# Machine-learning estimates for known or invented materials

We ran ML-r²SCAN+rVV10 on a (100)-oriented tetragonal Na3In3GeTe4Se4 surface in P-4 and found that its surface energy is 0.41 J/m2. We ran ML-r²SCAN+rVV10 on a (130)-oriented monoclinic CsAlTe2 surface in C2/c and found that its surface energy is 0.22 J/m2. We ran ML-RPBE on a (102)-oriented tetragonal Mn2PtAl3Sb2 surface in P4/mmm and found that its adsorption energy of O by RPBE is -1.17 eV. We ran ML-r²SCAN+rVV10 with HSE06 band edges on Mg2Sn (110) covered by Ag (100) (remark: this method failed a lab check) and found that its electron barrier is 0.10 eV. When monoclinic CaSn5Se6 in C2/m is calculated with ML-r²SCAN and r²SCAN+rVV10, the electronic permittivity is 22.1. We ran ML-r²SCAN with HSE06 band edges on a F_O center in triclinic Ba3Al4O9 in P-1 (in the growth that favours it most) (remark: further charges may be stable) and found that its formation energy with Fermi level in mid gap is -0.63 eV. We ran ML-DFT (r2SCAN) on a (101)-oriented tetragonal Be3BN3 surface in P4/mmm (from the bulk band edges) and found that its ionization energy is 4.53 eV. When PbO (100) covered by BaPd (010) is calculated with ML-r²SCAN+rVV10 with HSE06 band edges (remark: this method failed a lab check), the electron barrier is -0.02 eV.